Estimated by a model fitted to DFT

[estimated r2SCAN+rVV10] V-terminated A15-structured V₃Si(111) covered by Ce(111) (remark: this method has passed no lab check, and failed one on pairs that react): work of separation (WoS) = 3.19 J/m2
[estimated r2SCAN+rVV10] Li(110)/TaRu(111) stack: work of interfacial separation = 2.83 J/m2
[estimated r2SCAN+rVV10] MnSb(10-11)/HfTe₂(0001) stack: work of interfacial separation = 0.7 J/m2
[estimated r2SCAN+rVV10] P4/mmm CoPt(101) on I-42d CuGaS2(101) (remark: this method failed a lab check: work of separation): work of interfacial separation = 1.52 J/m2
[estimated r2SCAN+rVV10] Cd(0001) on Li2CO3(001) (zabuyelite structure) (remark: this method failed a lab check: a work of adhesion's change between two substrates): work of separation (WoS) = 0.37 J/m2
[estimated r2SCAN+rVV10] P6/mmm BaAg5(0001) on Fm-3m LaS(100): work of interfacial separation = 1.13 J/m2
[estimated r2SCAN+rVV10] TaB(111)/Al(100) stack: work of interfacial separation = 3.61 J/m2
[estimated r2SCAN+rVV10] Ti₂AlN(0001)/Ge(111) stack (remark: this method failed a lab check: work of separation): work of interfacial separation = 3.28 J/m2
[estimated r2SCAN+rVV10] TbHg(110)/LuPd(111) stack: work of interfacial separation = 2.31 J/m2
[estimated r2SCAN+rVV10] Im-3m Cr(100) on P21/c Co2Al9(001): work of interfacial separation = 3.2 J/m2
[estimated r2SCAN+rVV10] Pm-3m SrTl(110) on R3m MoS2(0001) (remark: this method failed a lab check: work of separation): work of interfacial separation = 0.93 J/m2
[estimated r2SCAN+rVV10] RuB₂(001)/PdHg(110) stack: work of interfacial separation = 2.8 J/m2
[estimated r2SCAN+rVV10] LaRu₂(100)/ZnAs₂(100) stack (remark: this method failed a lab check: work of separation): work of interfacial separation = 2.71 J/m2
[estimated r2SCAN+rVV10] NiSb₂(101)/Ta₅B₆(010) stack: work of interfacial separation = 2.81 J/m2
[estimated r2SCAN+rVV10] Fe₃Al₂Si₄(021)/AlP(110) stack (remark: this method failed a lab check: work of separation): work of interfacial separation = 1.71 J/m2
[estimated r2SCAN+rVV10] TaIr₃(100)/Mo₂N(001) stack: work of interfacial separation = 4.62 J/m2
[estimated r2SCAN+rVV10] MoN(10-10)/YGe₃(010) stack: work of interfacial separation = 2.74 J/m2
[estimated r2SCAN+rVV10] LaRh(111)/Mo₂N(001) stack: work of interfacial separation = 2.52 J/m2
[estimated r2SCAN+rVV10] monoclinic HfO₂(111)/AlInAs₂(100) [zincblende (110)] stack: work of interfacial separation = 1.24 J/m2
[estimated r2SCAN+rVV10] Rh(111) on MgTiO3(0001) (ilmenite structure) (remark: this method failed a lab check: a work of adhesion's change between two substrates): work of separation (WoS) = 1.09 J/m2
[estimated r2SCAN+rVV10] Cmcm CaPtO3(001) on Fm-3m RbCl(100): work of interfacial separation = 0.71 J/m2
[estimated r2SCAN+rVV10] Im-3m Cr(100) on Cmce P(010) (remark: this method failed a lab check: work of separation): work of interfacial separation = 3.02 J/m2
[estimated r2SCAN+rVV10] cubic CdS(100)/AlAs(110) stack: work of interfacial separation = 1.24 J/m2
[estimated r2SCAN+rVV10] Mg(0001)/Ag₂SiS₃(001) stack (remark: this method failed a lab check: work of separation): work of interfacial separation = 0.71 J/m2
[estimated r2SCAN+rVV10] Pb₂OClF(010)/Pb₂ZrTiO₆(110) [perovskite (100)] stack: work of interfacial separation = 0.61 J/m2
[estimated r2SCAN+rVV10] CdZnTe₂(100) [zincblende (110)]/rhombohedral BaTiO₃(11-20) stack: work of interfacial separation = 0.62 J/m2
[estimated r2SCAN+rVV10] P63/mcm Hf5Si3(10-10) on Fd-3m YPt2(100): work of interfacial separation = 3.64 J/m2
[estimated r2SCAN+rVV10] MgB₉N(10-11)/TiO₂(101) [I4₁/amd] stack: work of interfacial separation = 2.32 J/m2
[estimated r2SCAN+rVV10] Pnma NiSi(111) on I4/mmm TiGa3(101): work of interfacial separation = 3.09 J/m2
[estimated r2SCAN+rVV10] P6322 SrTa4O11(10-12) on F-43m ZnTe(110): work of interfacial separation = 0.79 J/m2
[estimated r2SCAN+rVV10] PtSn(10-10)/4H SiC(11-20) stack (remark: this method failed a lab check: work of separation): work of interfacial separation = 1.77 J/m2
[estimated r2SCAN+rVV10] Hf₂Si(101)/Sr₂Ru₃O₁₀(100) stack: work of interfacial separation = 3.62 J/m2